Values estimated by a neural network for materials that may not exist (not simulated directly)

[ML-r2SCANh] KAcO2 in R-3m: electronic permittivity = 3.27
[ML-r2SCAN+rVV10] CdSbO3F in P-1: predicted band gap = 1.92 eV
[ML-DFT-r2SCAN] Na2PSi(0001) surface in P6_3/mmc: surface energy = 0.29 J/m2
[ML-DFT-r2SCAN] LiPO3 in P4mm: formation energy = -2.32 eV/atom
[ML-DFT-r2SCAN] Y2CoPd(113) surface in P4/mmm: adsorption energy of S by r2SCAN = -3.52 eV
[ML-DFT-r2SCAN] Rh2Pd2Pt3 in C2/m: predicted band gap = 0.00 eV
[ML-r2SCAN with HSE06 band edges] Mo2C/Si(110) Schottky junction (remark: this method failed a lab check): electron barrier = 0.44 eV
[ML-DFT-r2SCAN] YAuCa2 in Pm: predicted band gap = 0.00 eV
[ML-DFT-r2SCAN] a-Fe85Si2B13 (remark: a learned potential made the glass): formation energy = 0.06 eV/atom
[ML-r2SCAN+rVV10 with HSE06 band edges] Ta(111)–ML SnS2 interface (remark: this method failed a lab check): electron barrier = 0.77 eV
[ML-DFT-HSE06] LaMg2PN4 in I-42m: electronic permittivity = 5.12
[ML-DFT-PBEsol] IrZn4C3 in P1, neutral carbon vacancy, carbon-rich environment: formation energy = 0.73 eV
[ML-HSE06 + spin-orbit coupling] In0.4375Ga0.5625As0.1875P0.8125/InAs on InP(110) (remark: this method failed a lab check): hole barrier from the first layer into the second = -0.40 eV
[ML-DFT-r2SCAN] Tb2PdO4 in Cmce, neutral O vacancy, O-rich: formation energy = 2.66 eV
[ML-r2SCAN and r2SCAN+rVV10] RbPb2Br5 in C2/c: static dielectric constant = 26.2
[ML-r2SCAN+rVV10] PtTe–ML GeSe interface: unrelaxed work of separation = 0.39 J/m²